# A fitted model's guesses for materials that may not exist

ML-r2SCAN predicts that Ge(SO<sub>4</sub>)(OH)<sub>2</sub> in Pnma has a vib. free energy (600 K) of 62 meV atom⁻¹.

ML-r2SCAN predicts that the rubidium sodium gallium fluoride Rb<sub>2</sub>NaGaF<sub>6</sub> in P-3m1 has a mean LO phonon frequency ω<sub>LO</sub> of 35.1 meV.